# Output of a DFT surrogate for materials that may not exist (not simulated directly)

Fe3Ni3Au4S6F15 (space group P-1) by ML-r2SCAN+U → electron density-of-states effective mass 6 m_0
Ba2O(SO4) (space group P1) by ML-r2SCAN → electron density-of-states effective mass 0.7 m_0
Cu2NaF7 (space group C2/c) by ML-r2SCAN → electron density-of-states effective mass 7 m_0
TlRuH2Cl8 (space group P-1) by ML-r2SCAN+rVV10 → electron density-of-states effective mass 9 m_0
KCsUO4 (space group I4mm) by ML-r2SCAN → electron density-of-states effective mass 33 m_0
K3SmBr6 (space group R-3) by ML-r2SCAN+rVV10 → electron density-of-states effective mass 8 m_0
Rb2Mg3Cl8 (space group C2/m) by ML-r2SCAN+rVV10 → electron density-of-states effective mass 0.4 m_0
Ac3Al2Ag2SbS10 (space group Cmc21) by ML-r2SCAN → electron density-of-states effective mass 3 m_0
K2NiF5 (space group P212121) by ML-r2SCAN+U → electron density-of-states effective mass 14 m_0
K8SnP4 (space group Fd-3m) by ML-r2SCAN → electron density-of-states effective mass 0.24 m_0
C12K12N2O7 (space group P21212) by ML-r2SCAN+rVV10 → electron density-of-states effective mass 2.7 m_0
AgSb3Se5 (space group C2/m) by ML-r2SCAN+rVV10 → electron density-of-states effective mass 0.5 m_0
LuHfF7 (space group P21) by ML-r2SCAN → electron density-of-states effective mass 2.6 m_0
Ca4I4BrCl3 (space group P-1) by ML-r2SCAN+rVV10 → electron density-of-states effective mass 1.5 m_0
Na2CaTa2O7 (space group I4/mmm) by ML-r2SCAN → electron density-of-states effective mass 1.3 m_0
PrTiNbO6 (space group Cm) by ML-r2SCAN → electron density-of-states effective mass 5 m_0